# Neural-network predictions (not simulated directly)

Crystal & Symmetry & System & Theory & Remark & Result \\
\hline
Ta$_{12}$WO$_{33}$ & C2, no. 5 & - & ML-DFT-r2SCAN & without LO-TO splitting & maximum zone-center phonon frequency (no LO-TO splitting) 1023 1/cm \\
Ag$_2$CdSiTe$_4$ & I$\bar{4}$2m, no. 121 & Sn$_{Te}$ center & ML-r2SCAN+rVV10 with HSE06 band edges & further charges may be stable & E(0/−) - E$_{VBM}$ 0.74 eV \\
hexagonal WS$_2$(0001)/hexagonal MgTe(10$\bar{1}$0) & - & - & ML-r2SCAN+rVV10 & this method failed a lab check & work of separation per unit area 0.20 J m-2 \\
ScSbTe4 & Cmc21 & (001) surface & ML-DFT-r2SCAN & - & E$_{surf}$ 0.08 J m-2 \\
Hf$_{0.85}$Nb$_{0.12}$Al$_{0.03}$O$_{2.04}$ glass & - & - & ML-r2SCAN+rVV10 & a learned potential made the glass & ρ 8.75 g/cc \\
BiFe$_2$SbO$_6$ & R3, no. 146 & - & ML-DFT-HSE06 & - & optical permittivity ε$_{opt}$ 5.35 \\
AuTeS & P$\bar{1}$, no. 2 & - & ML-r2SCAN+rVV10 & - & shear modulus 12.6 GPa \\
monolayer ZrS$_2$ on an In(101) electrode & - & - & ML-r2SCAN+rVV10 & - & work of adhesion W$_{adh}$ for rigid separation 0.57 J m-2 \\
monolayer PtS2 on Mg(0001) & - & - & ML-r2SCAN+rVV10 with HSE06 band edges & this method failed a lab check & φ$_{Bn}$ 1.24 eV \\
cubic LiBr(110) on monoclinic LaTaO$_4$(001) & - & - & ML-r2SCAN+rVV10 with HSE06 band edges & - & VBM of the film relative to the substrate 0.78 eV \\
Zn$_{0.6}$Sn$_{0.29}$Ta$_{0.09}$Hf$_{0.02}$O$_{1.45}$ glass & - & - & ML-r2SCAN+rVV10 & a learned potential made the glass & formation energy E$_f$ -1.88 eV/atom \\
interface of β-Al$_{1.5}$In$_{0.25}$Ga$_{0.25}$O$_3$ with β-Al$_{1.25}$Ga$_{0.75}$O$_3$, (001) orientation, at the in-plane lattice constant of β-Ga$_2$O$_3$ & - & - & an ML model of a dielectric-dependent hybrid+SOC & this method failed a lab check & VBM of the first layer relative to the second layer -0.09 eV \\